Q: What does ML-DFT (r2SCAN) give for AlBi8Mg2Rh6Sb4(310) surface [P-43m]?
A: The half the trace of the surface stress tensor (tensile positive) is 0.71 N/m.

Q: What does ML-DFT (r2SCAN) give for the (100) surface of Cu3PGe2S2 [Pmn21]?
A: The half the trace of the surface stress tensor (tensile positive) is 0.19 N/m.

Task: estimate the ML-r2SCAN+rVV10 result for the (102) face of tetragonal BiBaSe$_{2}$F [P4/nmm, no. 129].
Answer: half the trace of the surface stress tensor (tensile positive) 0.22 N/m

Task: estimate the ML-DFT (r2SCAN) result for the (01$\bar{1}$8) face of rhombohedral RhNaO$_{2}$ [R$\bar{3}$m, no. 166].
Answer: half the trace of the surface stress tensor (tensile positive) 1.27 N/m

Task: estimate the ML-r2SCAN+rVV10 result for the (010) face of monoclinic AgBSe$_{2}$ [C2/c, no. 15].
Answer: half the trace of the surface stress tensor (tensile positive) 0.37 N/m

Task: estimate the ML-DFT (r2SCAN) result for the (11$\bar{2}$0) face of rhombohedral Rh$_{3}$Al$_{13}$ [R$\bar{3}$c, no. 167].
Answer: half the trace of the surface stress tensor (tensile positive) 1.98 N/m

Task: estimate the ML-DFT (r2SCAN) result for the (107) face of orthorhombic Al$_{4}$Np [Imma, no. 74].
Answer: half the trace of the surface stress tensor (tensile positive) 0.90 N/m

Q: What does ML-DFT (r2SCAN) give for the (411) surface of Co4IrPd4 [I4/mmm]?
A: The half the trace of the surface stress tensor (tensile positive) is 1.96 N/m.

Task: estimate the ML-DFT (r2SCAN) result for the (11-1) surface of BiPtO4 [P2/m].
Answer: half the trace of the surface stress tensor (tensile positive) 1.40 N/m

Task: estimate the ML-r2SCAN+U result for the (001) face of triclinic P$_{2}$CuN$_{4}$O$_{12}$ [P$\bar{1}$, no. 2].
Answer: half the trace of the surface stress tensor (tensile positive) 0.11 N/m

Q: What does ML-DFT (r2SCAN) give for the (1$\bar{1}$0) face of triclinic Ag$_{12}$Na$_{12}$S$_{7}$Br$_{8}$O [P$\bar{1}$, no. 2]?
A: The half the trace of the surface stress tensor (tensile positive) is 0.10 N/m.

Q: What does ML-DFT (r2SCAN) give for the (0001) face of rhombohedral YN [R$\bar{3}$m, no. 166]?
A: The half the trace of the surface stress tensor (tensile positive) is -0.18 N/m.

Q: What does ML-DFT (r2SCAN) give for the (0001) face of hexagonal Os$_{3}$Ce [P6$_{3}$/mmc, no. 194]?
A: The half the trace of the surface stress tensor (tensile positive) is 2.84 N/m.

Q: What does ML-DFT (r2SCAN) give for the (100) face of tetragonal PtNb$_{4}$Sb$_{4}$ [I4/m, no. 87]?
A: The half the trace of the surface stress tensor (tensile positive) is 0.70 N/m.

Task: estimate the ML-DFT (r2SCAN) result for the (001) face of orthorhombic TiGe [Pmmn, no. 59].
Answer: half the trace of the surface stress tensor (tensile positive) 1.78 N/m

Q: What does ML-DFT (r2SCAN) give for the (001) face of tetragonal Zr$_{2}$C [P4$_{2}$/mnm, no. 136]?
A: The half the trace of the surface stress tensor (tensile positive) is 1.29 N/m.

Q: What does ML-DFT (r2SCAN) give for the (31-1) surface of Ni5Au2 [C2/m]?
A: The half the trace of the surface stress tensor (tensile positive) is 2.24 N/m.

Task: estimate the ML-r2SCAN+rVV10 result for the (101) face of tetragonal SiSb$_{2}$PdSe$_{2}$S$_{6}$ [P$\bar{4}$, no. 81].
Answer: half the trace of the surface stress tensor (tensile positive) 0.14 N/m

Task: estimate the ML-DFT (r2SCAN) result for the (001) surface of Ba3SrHf2O9 [C2/c].
Answer: half the trace of the surface stress tensor (tensile positive) 0.40 N/m

Task: estimate the ML-DFT (r2SCAN) result for the (110) face of tetragonal MoGe$_{2}$ [I4/mmm, no. 139].
Answer: half the trace of the surface stress tensor (tensile positive) 1.98 N/m

Task: estimate the ML-DFT (r2SCAN) result for the (11$\bar{2}$0) face of trigonal Mo$_{2}$Ta$_{7}$ [P$\bar{3}$m1, no. 164].
Answer: half the trace of the surface stress tensor (tensile positive) 3.19 N/m

Q: What does ML-r2SCAN+U give for the (001) face of monoclinic MoAlCa$_{2}$O$_{6}$ [P2$_{1}$/c, no. 14]?
A: The half the trace of the surface stress tensor (tensile positive) is -0.27 N/m.

Q: What does ML-DFT (r2SCAN) give for the (001) face of tetragonal Ta$_{4}$Sb [P4/nmm, no. 129]?
A: The half the trace of the surface stress tensor (tensile positive) is 0.40 N/m.

Q: What does ML-DFT (r2SCAN) give for the (110) face of orthorhombic Zr$_{4}$S$_{3}$ [Cmmm, no. 65]?
A: The half the trace of the surface stress tensor (tensile positive) is 0.87 N/m.